Estimates, from a fitted model

# ML-estimated compression modulus [GPa]; ML-estimated formation energy [eV/at.]; ML-estimated melting point [kelvin]; ML-estimated characteristic Debye temperature [K]
K₄YbInHg₂O₇ | 62, -1.82, 1322, 256
Si₂Sn | 74, 0.04, 1093, 387
As₃Ba₅ | 33.7, -1.19, 1554, 174
Cs₂Mn₃AlAsS₈ | 27.5, -1.09, 1226, 224
Sm₂Ir₂C₇ | 154, -0.27, 2045, 363
Cs2RuO4 | 23.3, -1.50, 1032, 176
RbBaH3 | 17.2, -0.47, 949, 218
ScFeS3 | 62, -1.35, 1419, 329